## InAlP (In fraction 0.1875)/AlGaSb (Al fraction 0.4375) interface, pseudomorphic on GaSb(001)
ML-HSE06+SOC results
remark: this method failed a lab check
conduction band offset Ec(Al₀.₄₃₇₅Ga₀.₅₆₂₅Sb) − Ec(In₀.₁₈₇₅Al₀.₈₁₂₅P): 0.75 eV